formula; space group; case; theory; remark; result
K4Ru2OBr10; I4/mmm; -; ML-r²SCAN+rVV10; -; hole effective mass mh* 2.4 mₑ
Y2SnSe4; Cmce, #64; (130) surface plane; ML-r²SCAN+rVV10; -; valence band maximum below the vacuum level 4.7 eV
Ir5Ge3; C2/c, #15; Ir diffusion via vacancies, path: the easiest; ML-r²SCAN on a learned potential's paths; -; diffusion barrier 2.3 eV
Ca2ZnO3; Cmc2_1, #36; point defect F_O, in the growth that favours it most; ML-r²SCAN with HSE06 band edges; further charges may be stable; energy of defect formation with the Fermi level at the gap centre -0.1 eV
GaP/ZnSeTe (Te fraction 0.3125) heterostructure on In0.625Ga0.375P(001); -; -; ML-HSE06+SOC; this method failed a lab check; conduction band lineup (ZnSe0.6875Te0.3125 measured from GaP) 0.2 eV
La2AuAl3; Fmmm, #69; -; ML-r2SCAN; -; plasma energy ħω_p 3.0 eV
LaY2Cu6; P6/mmm, #191; -; ML-r2SCAN; -; ΔEf -0.2 eV/atom
MnIn2SbTe2; I4/mmm, #139; -; ML-PBEsol; -; predicted band gap 0.0 eV
Tl3Te2; P-42_1m, #113; -; ML-HSE06; -; predicted band gap 0.0 eV
RaFe8Sc4V2O24; P-3m1, #164; -; ML-r²SCAN+U; -; modulus of rigidity (G) 60 GPa
Nb2AsO; R-3m, #166; (10-14) surface plane; ML-PBEsol; -; work function 3.9 eV
Ca3[BPO4(OH)3]2·6H2O; P-1, #2; -; ML-r²SCAN+rVV10; -; hole effective mass mh* 21 mₑ